None of the values below was calculated or measured; each is a machine-learned estimate of what the named method would yield. Some random noise has been added.

The predicted energy of segregation (dopant at the optimal interface site minus dopant in the semiconductor) for the Au_i defect where Ga meets Ge (001) (remark: an idealized interface), using ML-predicted r²SCAN, is about -2.9 eV.
Within ML-predicted r²SCAN, the best-site segregation energy (interface minus semiconductor interior) for an interface between VCoSi (relaxed from COD 8102916) and SiGe (110) containing Be on a host lattice site (remark: an idealized interface) comes to -0.89 eV.
For an interstitial Pt atom at the Ge (001) face beneath a layer of LaGe (relaxed from COD 7222537) (remark: an idealized interface), the segregation energy per atom (most stable interface position minus a position inside the semiconductor) at the ML-predicted r²SCAN level of theory is -2.7 eV.
In the ML-predicted r²SCAN description of an interstitial Ru atom at the plane of contact between V$_{3}$Pt and Si (111) (remark: an idealized interface), the best-site segregation energy (interface minus semiconductor interior) is -2.37 eV.
The predicted interface segregation energy (referenced to the dopant inside the semiconductor, negative if the best interface site attracts it) for a substitutional Te atom at the junction of Ti$_{2}$AlC and Ge (001) (remark: an idealized interface), using ML-predicted r²SCAN, is -2.3 eV.
Evaluating the interface segregation energy (lowest-energy interface site minus semiconductor bulk site) for an extra Cr atom between lattice sites sitting between the BeAu film and the Si (111) surface (remark: an idealized interface) with ML-predicted r²SCAN gives -2.06 eV.
Property: interfacial dopant segregation energy; system: an extra Mn atom between lattice sites at the junction of Er$_{5}$Si$_{3}$ and Si (111) (remark: an idealized interface); ML-predicted r²SCAN value: -1.7 eV.
The value we adopt for the ML-predicted r²SCAN segregation energy per dopant atom of Sb on a host lattice site at the interface of Si (001) with an overlayer of YPt$_{2}$ (relaxed from COD 2310882) (remark: an idealized interface) is about -1.3 eV.
For one C atom in an interstitial position at the WB$_{2}$/Si (111) interface (remark: an idealized interface), the solute segregation energy (energy with the dopant at its preferred interface site less that with it in the semiconductor) expected from ML-predicted r²SCAN is -2.1 eV.
Density functional theory with ML-predicted r²SCAN puts the segregation energy (negative when the best interface site is more stable than a site inside the semiconductor) for Be occupying one Ge site at the junction of Ti$_{2}$Pd (relaxed from COD 1522585) and Ge (111) (remark: an idealized interface) at -0.7 eV.
For reference, the ML-predicted r²SCAN segregation energy per dopant atom for Cr at an interstitial site at the amorphous Si$_{0.6}$Ca$_{0.4}$O$_{1.16}$N$_{0.29}$/SiGe (001) interface (remark: an idealized interface; a learned potential made the glass) is -1.21 eV.
Modelling the Rh$_{2}$Si/Si (111) heterointerface hosting Te on the Si sublattice (remark: an idealized interface) with ML-predicted r²SCAN, one finds that the energy of segregation (dopant at the optimal interface site minus dopant in the semiconductor) is -1.66 eV.
In the ML-predicted r²SCAN description of Zn occupying one Si site at the interface that Si (111) forms with PtSn (remark: an idealized interface), the interface segregation energy is -1.9 eV.
We report the ML-predicted r²SCAN segregation energy (energy change on moving the dopant from inside the semiconductor to its most stable interface site) for Si at a site normally held by Ge placed at the Sc$_{5}$Pb$_{3}$-on-Ge (001) interface (remark: an idealized interface) as 0.26 eV.
